Estimated by a model fitted to DFT

rhombohedral B (10-11) with a tetragonal Ta2Ni (110) overlayer was studied in ML-predicted r2SCAN+rVV10 (remark: this method failed a lab check: work of separation), where its ideal work of separation (W_sep) equals 6.16 J/m2.
TiAl(101) on Ti-ended Ti2SC(0001) (211 MAX structure) was studied in ML-predicted r2SCAN+rVV10 (remark: this method has passed no lab check, and failed one on pairs that react), where its separation work equals 3.9 J/m2.
Within ML-predicted r2SCAN+rVV10, chalcopyrite ZnSnSb2 (101) with a bcc Nb (110) overlayer (remark: this method failed a lab check: work of separation) is found to have an ideal work of separation (W_sep) of 2.34 J/m2.
Within ML-predicted r2SCAN+rVV10, P63/mmc MoSe2(0001) on C2/m Al2O3(100) is found to have an ideal work of separation (W_sep) of 0.39 J/m2.